Surrogate-model predictions

P6/mmm TiB2(10-11) on Fm-3m NdS(100) | estimated r2SCAN+rVV10 | ideal work of separation: 1.87 J/m^2
R32 Ni3S2(01-12) on P63/mmc Ti(10-11) | estimated r2SCAN+rVV10 | ideal work of separation: 4.25 J/m^2